Predictions of a model fitted to DFT for possibly hypothetical materials:

| Formula | Space group | System | Theory | Remark | Acceptor ionization energy (0/-) [eV] |
|---|---|---|---|---|---|
| Tl2CdTe2 | P21/c | lithium on the cadmium site (Li_Cd) | ML-r²SCAN+rVV10 with HSE06 band edges | further charges may be stable | 0.01 |
| Sc4C3 | I-43d | Mg on Sc's site | ML-HSE06 | further charges may be stable | 0.00 |
| MgIn3SiAs4P | C222 | oxygen on the arsenic site (O_As) | ML-r²SCAN with HSE06 band edges | further charges may be stable | 0.92 |
| Cu6Mg3Sb4S12 | R3 | vacancy on the magnesium sublattice (V_Mg) | ML-HSE06 | further charges may be stable | 0.08 |
| WSiSe4 | Cmm2 | vacancy on the silicon sublattice (V_Si) | ML-HSE06 | further charges may be stable | 0.60 |
| RbNa2BO3 | Pmmn | N on O's site | ML-HSE06 | further charges may be stable | 3.18 |
| Li6NBr3 | Ibca | magnesium on the lithium site (Mg_Li) | ML-HSE06 | further charges may be stable | 3.44 |
| PbCl2-type calcium fluoride | - | thulium on the calcium site (Tm_Ca) | ML-HSE06 | further charges may be stable; 4f levels left out | 8.94 |